| formula | symmetry | functional | result |
|---|---|---|---|
| AlAgGe4Se10 | I-4 | ML-HSE06 | birefringence 0.047 |
| La2CuCoO6 | P21/c | ML-r²SCAN shifted to the HSE06 gap | real refractive index (589 nm) 4.09 |